Surrogate-model predictions

Compound, Symmetry, System, Method, Result
cubic Sc2O3, Ia-3, Al on Sc's site next to Na on Sc's site, estimated HSE06, binding energy (energy released on pairing) for (Al_{Sc}–Na_{Sc}) (q = -2) formed from Al_{Sc} (q = 0) + Na_{Sc} (q = -2) 0.27 eV
diamond cubic Si, Fd-3m, Sc on Si's site next to interstitial Cu, surrogate HSE06, binding energy (energy released on pairing) for (Sc_{Si}–Cu_{i}) (q = +1) formed from Sc_{Si} (q = 0) + Cu_{i} (q = +1) 0.65 eV
bixbyite indium oxide, -, complex of a F substitutional on O and a La substitutional on In, ML-estimated HSE06, "binding energy (energy released on pairing) for n-type limit, EF = Ec 0.16 eV"
4H-silicon carbide, -, complex of a Ca substitutional on Si and an O substitutional on C, ML-HSE06, binding energy (energy released on pairing) for (Ca_{Si}–O_{C}) (q = -2) formed from Ca_{Si} (q = -2) + O_{C} (q = 0) 2.2 eV